Crystal  Symmetry  Case  Method  Remark  Result
Y2Sr2O5  No. 55  -  ML-r²SCAN  -  predicted band gap 3.76 eV
(Y2O3)0.71(In2O3)0.29 glass  -  -  ML-r2SCAN+rVV10  a learned potential made the glass  formation energy -3.23 eV/atom
Hg in Al at 650 K  -  -  ML-r²SCAN  -  free energy of segregation to grain boundaries -0.43 eV
amorphous Si42Sn41Ga17 oxide  -  -  ML-r2SCAN+rVV10  a learned potential made the glass  density 4.38 g/cm³
amorphous SiO2/HfO2 with a mixed-oxide dipole layer (75% Y, 25% Tm)  -  -  ML-r²SCAN  a learned potential made the glass; this method failed a lab check; the HfO2 is largely crystalline  threshold shift -0.350 V
Sr3SiO(001) on a SrTiO3(110) substrate  -  -  ML-r2SCAN+rVV10  this method failed a lab check  work of separation 1.05 J/m²
C in an hcp Co matrix (T = 850 K)  -  -  ML-r²SCAN  -  free energy of segregation to grain boundaries -0.54 eV
amorphous Zr33Si67  -  -  ML-r2SCAN+rVV10  a learned potential made the glass  Young's modulus 127 GPa
(SiO2)0.925(Bi2O3)0.075 glass  -  -  ML-r2SCAN+rVV10  a learned potential made the glass  density 3.10 g/cm³
(SiO2)0.762(SrO)0.18(Al2O3)0.058 glass  -  -  ML-r2SCAN+rVV10  a learned potential made the glass  Young's modulus 66 GPa
amorphous Ga18Zn45Se37  -  -  ML-r2SCAN with HSE06's shift  a learned potential made the glass; this method failed a lab check  predicted Tauc gap 1.50 eV
BiPt on amorphous HfO2  -  -  ML-r²SCAN  a learned potential made the glass; this method failed a lab check  effective work function 4.34 eV
amorphous Sn73Ga14Ni13 oxide  -  -  ML-r²SCAN  a learned potential made the glass  static dielectric constant 14.2
(Y2O3)0.399(TeO2)0.601 glass  -  -  ML-r2SCAN with HSE06's shift  a learned potential made the glass; this method failed a lab check  predicted Tauc gap 3.88 eV
HfRh3 on ZnO(000-1)  -  -  ML-r2SCAN with HSE06 band edges  this method failed a lab check  electron barrier 0.02 eV
BeCaSbH  No. 156  -  ML-r²SCAN  -  mean electron mass 0.46 m_e
AuIr3Cu2In2Ca6  No. 25  -  ML-r²SCAN  -  energy of formation -0.45 eV/atom
PtTe on Ge(111)  -  -  ML-r2SCAN with HSE06 band edges  this method failed a lab check  electron barrier 0.71 eV
Sb(0001) bonded to ScPO4(100) (zircon type)  -  -  ML-r2SCAN+rVV10  this method failed a lab check  work of separation 0.29 J/m²
AlZnGaBi3  P4/mmm  -  ML-r²SCAN  -  shear modulus 10.3 GPa
YSe on N-terminated diamond(001)  -  -  ML-r2SCAN with HSE06 band edges  this method failed a lab check  electron barrier 3.58 eV
Ta43Si14Sb43 glass  -  -  ML-r2SCAN+rVV10  a learned potential made the glass  Young's modulus 84 GPa
Nb2Se(100) on a GaP(111)B substrate  -  -  ML-r2SCAN+rVV10  this method failed a lab check  work of separation 1.60 J/m²
ordered KRaNbTe0.125S3.875  No. 1  -  ML-HSEsol  -  energy of formation -1.54 eV/atom
Ca2Ti3Se6O2  Pna21  -  ML-r²SCAN  -  mean electron mass 1.76 m_e
Y5Bi2  C2/c  (110) surface  ML-r2SCAN+rVV10  -  surface energy 1.04 J/m2
CaSi2O5  No. 2  point defect Li_Ca  ML-DD-RSH-CAM  further charges may be stable  transition level above valence band (0/-1) 2.27 eV
GaAs0.3125Sb0.6875/Hg0.3125Mg0.6875S on GaAs(110)  -  -  ML-HSE06+SOC  this method failed a lab check  hole barrier from the first layer into the second 2.35 eV
amorphous Al49La23Y22Hf6 oxide  -  -  ML-r2SCAN+rVV10  a learned potential made the glass  density 4.92 g/cm³
Al0.53Lu0.47O1.036N0.309 glass  -  -  ML-r2SCAN+rVV10  a learned potential made the glass  density 6.48 g/cm³
SrCuSi2  P21/m  (010) surface  ML-r²SCAN  -  work function 3.51 eV
SrLi2AsH  No. 63  -  ML-r²SCAN  -  predicted band gap 1.65 eV